Estimates, from a fitted model

# ML-estimated band gap energy [eV]; ML-estimated formation enthalpy per atom [eV atom⁻¹]; ML-estimated room-temperature thermal conductivity [W m⁻¹ K⁻¹]; ML-estimated bulk modulus B [GPa]; ML-estimated volume per atom [Å³]
Ge0.66Sn0.34S is 1.4 -0.43 1.01 37 22.1
In0.71Ga0.29CuO2 is 2.2 -1.44 5.6 160 12.88
Rb0.7Na0.3In2S3.5 is 2.7 -0.97 1.02 29 26.2
PbCu2GeSe4 is 1.3 -0.35 0.93 45 23.7
Cu1.72Zn1.16Sn0.99S0.16Se3.84 is 1.0 -0.51 2.56 60 23.0
Ba0.1Mg0.9S is 4.3 -1.78 2.77 65 19.79
CaSi2B0.8Tb1.2O8 is 7.1 -3.42 2.15 130 11.68
Al0.25Rh0.75MoO4 is 1.1 -1.78 6.0 190 11.04
Y2.55Ce0.45AlO6 is 4.9 -3.85 3.45 150 13.61
Sn2SbS1.7Se0.3I3 is 1.6 -0.40 0.486 20 33.1
Y2SeO6 is 4.8 -2.70 4.05 140 12.53
ScAsO4 is 5.6 -2.58 9.3 170 11.30
Ti0.92Sn0.08Se2 is 0.07 -1.16 2.81 38 22.1
LiCuO2 is 1.2 -1.30 9.4 70 9.55
La2CuPdO6 is 1.0 -2.29 3.07 150 12.45
Pb2.7Sn0.3O4 is 2.5 -1.19 1.09 42 17.74